Surrogate-model predictions

According to ML-predicted HSE, Y on Al's site next to interstitial Cl in wurtzite AlN (space group P63mc) has a pair binding energy for Y_Al× + Cl_i• -> (Y_Al-Cl_i)• (energy released on pairing) of 0.45 eV. According to surrogate HSE, Cu on In's site next to interstitial Ni in zinc-blende InP (space group F-43m) has a pair binding energy for Cu_In′′ + Ni_i× -> (Cu_In-Ni_i)′′ (energy released on pairing) of 0.46 eV. At the surrogate r²SCAN level, Ar migration by the interstitial mechanism in Ga2O3 (space group C2/m) (β-phase, charge +2) shows a migration barrier of 0.81 eV. According to ML-HSE, a strontium dopant on a cerium site next to the oxygen vacancy (Sr_Ce–V_O) in fluorite CeO2 has a pair binding energy for EF at midgap (energy released on pairing) of 0.94 eV.